A fitted model's guesses (not calculations).

Task: estimate the ML-r2SCAN result for HfCo2ZnN [P4/mmm].
Answer: bulk-to-shear modulus ratio 2.0

Q: What does ML-r2SCAN give for BaAlSbO6 [P312, no. 149]?
A: The pressure coefficient of the band gap dE_g/dP is 8 meV/GPa.

Task: estimate the ML-r2SCAN+rVV10 result for the trigonal HfS2(0001)/chalcopyrite CuInTe2(001) interface, lattice match 4.
Answer: interface dipole potential step ΔV 0.4 eV

Q: What does ML-HSE06 give for ordered Mg0.5Zn0.5GaF3 [Fm-3m, no. 225]?
A: The estimated smallest valence-to-conduction band separation at the same k-point is 4.5 eV.

Task: estimate the ML-r2SCAN result for NiCr5S8 [P2/m, no. 10].
Answer: interband ε2 at 2 eV 7

Task: estimate the ML-r2SCAN result for LaGd3W6O24 [C2/c, no. 15] (at a temperature of 300 K).
Answer: percent 4-phonon contribution to τ⁻¹ of heat-carrying phonons 10

Q: What does ML-r2SCAN+rVV10 and r2SCAN give for ZrOS [P21/c]?
A: The E_bind of the hole polaron is 85 meV.

Task: estimate the ML-r2SCAN result for KF [Fm-3m].
Answer: TD derived from the average phonon frequency 319 K

Q: What does ML-DD-RSH-CAM give for In on Ca's site in CaIn2S4 [Fddd] (remark: further charges may be stable)?
A: The (0/+) level's depth below the conduction band minimum is 1.8 eV.

Q: What does ML-r2SCAN+rVV10 give for LaSCl [P4/nmm, no. 129] (at a temperature of 300 K)?
A: The frequency at 50% cumulative lattice thermal conductivity is 63 1/cm.

Task: estimate the ML-r2SCAN+U shifted to the HSE06 gap result for Si3Ge10Ir2O20 [P-1].
Answer: n(589 nm) 2.2

Q: What does ML-r2SCAN give for Hf5Cu11Ge3O23 [P1, no. 1]?
A: The infrared intensity sum is 23763 km/mol.